Surrogate-model predictions

3C-SiC, Ge on C's site next to S on C's site by ML-HSE06 -> binding energy (Fermi level at the valence band's top) -0.35 eV
α-Al2O3 (R-3c), vacancy of O next to interstitial vanadium (V, which isn't a vacancy) by surrogate HSE06 -> association energy ($\mathrm{V_{O}}^{0}$ + $\mathrm{vanadium_{i}}^{+}$ ⇌ ($\mathrm{V_{O}}$–$\mathrm{vanadium_{i}}$)$^{+}$, positive if bound) 1.62 eV
monoclinic HfO2 (P21/c), Li_Hf substitutional defect next to the Y_Hf substitutional defect by ML-estimated HSE06 -> fixed-charge binding energy (q = -2) 0.31 eV
monoclinic ZrO2, nearest-neighbour configuration of the Ti_Zr substitutional defect and an interstitial N atom by ML-predicted HSE06 -> binding energy of the neutral pair 0.35 eV